Approximate values from a learned model for known or invented materials:

We ran ML-HSE06 hybrid DFT on a selenium antisite on the germanium site (Se_Ge) in olivine-type Mg2GeSe4 (remark: further charges may be stable) and found that its trap level Et − Ev (+/0) is 0.71 eV.

When Ge–Si–As–Se glass (40 at.% Ge, 27 at.% Si, 23 at.% As and 10 at.% Se) is calculated with ML-r2SCAN with HSE06's shift (remark: a learned potential made the glass; this method failed a lab check), the estimated band gap energy by the Tauc method is 0.76 eV.

We ran ML-r2SCAN+rVV10 on Fm-3m SrSe(100) on Fm-3m ScB12(110) (remark: this method failed a lab check) and found that its separation work is 0.96 J/m^2.

When the MgS1−xSex (x = 0.5625)/CdxMg1−xS (x = 0.4375) interface, (001) orientation, at the in-plane lattice constant of Zn0.625Cd0.375Se is calculated with ML-HSE06 with spin–orbit coupling (remark: this method failed a lab check), the barrier height for electrons going from MgS0.4375Se0.5625 to Cd0.4375Mg0.5625S is -0.64 eV.

When the (11-20) surface plane of Sb2AsTe (R-3m, rhombohedral) is calculated with ML-r2SCAN+rVV10, the E_vac − EF is 4.36 eV.

When Al3Sc(111) on SrO(110) (rock salt structure) is calculated with ML-r2SCAN+rVV10 (remark: this method failed a lab check), the ideal work of separation (W_sep) is 1.54 J/m^2.

When Ti2ReHg (Fm-3m) is calculated with ML-r2SCAN meta-GGA, the unscreened plasma frequency is 4.33 eV.

We ran ML-r2SCAN meta-GGA on Y2HfC4 (Ibam, orthorhombic) and found that its unscreened plasma frequency is 2.74 eV.